Approximate values from a learned model for known or invented materials (not calculations):

ML-r²SCAN+rVV10 run on interface between Au (001) and scheelite-structured BaWO4 (101) (remark: this method failed a lab check) finished: work of separation = 0.48 J/m²
ML-r²SCAN+rVV10 run on rhombohedral InRhS3 [R3c, no. 161] finished: formation energy = -0.64 eV/atom
ML-r²SCAN+U run on Ba2MnZrO6 [Fm-3m] finished: electron effective mass = 0.82 m_e
ML-r²SCAN+D3 run on a-GeSiSe (atomic ratio Ge:Si:Se = 4:11:85) (remark: a learned potential made the glass) finished: formation energy = -0.10 eV/atom